Surrogate-model predictions

Formula  Theory  Remark  Interfacial work of separation [J/m2]
P63/mmc PdTe(10-10) on Fd-3m Lu2Ti2O7(110)  ML-r2SCAN+rVV10  this method failed a lab check: work of separation  0.33
Fm-3m Ag(100) on Pcca BiGaO3(001)  ML-r2SCAN+rVV10  this method failed a lab check: work of separation  0.76
antifluorite K2Te(111) deposited on cubic Ge(110)  ML-r2SCAN+rVV10  -  0.34
Fd-3m Ge(110) on R-3c RhF3(10-14)  ML-r2SCAN+rVV10  -  2.56
trigonal ZrS2(0001) deposited on chalcopyrite AgGaTe2(101)  ML-r2SCAN+rVV10  -  0.22
P63/mmc NiAs(10-10) on I-43d Bi4Si3O12(110)  ML-r2SCAN+rVV10  this method failed a lab check: work of separation  0.62
cubic AcH2(111) deposited on tetragonal Sn(110)  ML-r2SCAN+rVV10  -  1.29
Zr(0001)/molybdenum disilicide-type WSi2(110) interface  ML-r2SCAN+rVV10  this method has passed no lab check, and failed one on pairs that react  4.17
orthorhombic GeS(001) deposited on t-HfO2(001)  ML-r2SCAN+rVV10  -  0.41
hexagonal Ti(10-11) deposited on rutile-type IrO2(101)  ML-r2SCAN+rVV10  -  6.7
tetragonal WSi2(001) deposited on orthorhombic GeAsSe(001)  ML-r2SCAN+rVV10  this method failed a lab check: work of separation  0.72
B3 AlSb(100) deposited on triclinic Fe3Al2Si3(001)  ML-r2SCAN+rVV10  -  2.63
cubic ScPt3(111) deposited on tetragonal K2MgH4(001)  ML-r2SCAN+rVV10  this method failed a lab check: work of separation  0.71
Pmmn Ag3Sn(021) on P-6m2 MoP(10-11)  ML-r2SCAN+rVV10  -  2.3
P-3m1 AgScSe2(10-10) on Pbca HfO2(001)  ML-r2SCAN+rVV10  -  1.2
P63/mmc MnSb(10-11) on P6/mmm YCu5(10-10)  ML-r2SCAN+rVV10  -  2.46
Pm-3m TiRu(100) on P-421m BaSe3(100)  ML-r2SCAN+rVV10  this method failed a lab check: work of separation  3.59
Pm-3m Ni3Ge(100) on I4/mcm Mo2B(001)  ML-r2SCAN+rVV10  -  6.06
trigonal Sc2C(0001) deposited on hexagonal MoN(10-10)  ML-r2SCAN+rVV10  -  3.84
monoclinic CuAl(001) deposited on 2H delafossite AgAlO2(10-10)  ML-r2SCAN+rVV10  this method failed a lab check: work of separation  1.81
face-centered cubic Rh(100) deposited on tetragonal Mo2B(001)  ML-r2SCAN+rVV10  -  6.2
body-centered cubic Ta(100) deposited on hexagonal Tm(10-10)  ML-r2SCAN+rVV10  -  3.14
Pd(001)/V-terminated A15-type V3Si(111) interface  ML-r2SCAN+rVV10  this method has passed no lab check, and failed one on pairs that react  4.68
hexagonal ZnS(0001)A deposited on rhombohedral NaErS2(0001)  ML-r2SCAN+rVV10  -  0.39
Zr(0001)/ζ-Fe2N-type W2C(101) interface  ML-r2SCAN+rVV10  this method has passed no lab check, and failed one on pairs that react  4.76
face-centered cubic Au(110) deposited on hexagonal Ti2InN(0001)  ML-r2SCAN+rVV10  -  4.03
Fd-3m HfW2(100) on P63/mmc Be(0001)  ML-r2SCAN+rVV10  -  4.05
Fd-3m Ge(110) on I41/a SrAu2O4(110)  ML-r2SCAN+rVV10  -  2.62
Pnma LaRhO3(100) on Pm-3m CsPbCl3(110)  ML-r2SCAN+rVV10  -  1.09
P-3m1 CaCd2Sb2(0001) on R-3 MgPSe3(0001)  ML-r2SCAN+rVV10  -  0.26
Fm-3m Li2S(111) on P-3m1 Ac2O3(01-11)  ML-r2SCAN+rVV10  -  0.95
cubic YB12(110) deposited on α-Ti3AlC2(0001)  ML-r2SCAN+rVV10  -  5.35